Estimates, from a fitted model

Columns: ML-estimated thermal expansion coefficient [10⁻⁶/K]; ML-estimated Debye temperature Θ_D [K]; ML-estimated mean atomic volume [Å^3]
Y2Cs4I9Br is 35.4 110 46.7
KLuTe2O8 is 11.3 332 13.79
Ga2GeS7Sn2 is 11.7 239 24.1
TbNaO2 is 14.4 430 14.04
Na0.98Fe0.3Co0.7O2 is 11.2 542 9.94
Al2.01SiO5.01I0.99H0.43 (Pnma) is 9.3 467 14.12
Hf2OSe (P63/mmc) is 9.4 312 15.52
Ir4MgS8 is 7.2 333 17.03
Ta2MgSr3O9 is 8.7 453 12.82
Cs5SnSb3 is 31.0 106 46.0
Ga2La3N5 (P21/c) is 9.6 390 15.31
MnBr is 25.6 178 24.3
LuPWO7 is 4.8 353 13.29
FeEu2Br6 is 22.9 154 30.3
Ge0.08Ti0.92O2 (I41/amd) is 7.0 615 11.23
LaB5SO11 is 11.3 467 12.25